Estimated by a model fitted to DFT

a cubic NbIr<sub>3</sub> (110)/orthorhombic Sb<sub>2</sub>S<sub>3</sub> (100) junction was studied in surrogate r²SCAN+rVV10 (remark: this method failed a lab check: work of separation), where its work of separation equals 2.6 J m-2.
a rhombohedral PtCoO<sub>2</sub> (0001)/hexagonal Zr<sub>5</sub>Al<sub>3</sub>C (0001) junction was studied in surrogate r²SCAN+rVV10, where its work of separation equals 6.2 J m-2.
Within surrogate r²SCAN+rVV10, Pnnm RuSb2(110) on R-3m LaCuO2(01-12) is found to have a work of separation of 0.6 J m-2.
a hexagonal Hf (0001)/hexagonal Ti (10-11) junction was studied in surrogate r²SCAN+rVV10, where its work of separation equals 4.1 J m-2.
a tetragonal Pb<sub>2</sub>ZrTiO<sub>6</sub> (110) [perovskite (100)]/cubic Cu<sub>3</sub>TaSe<sub>4</sub> (100) junction was studied in surrogate r²SCAN+rVV10, where its work of separation equals 0.9 J m-2.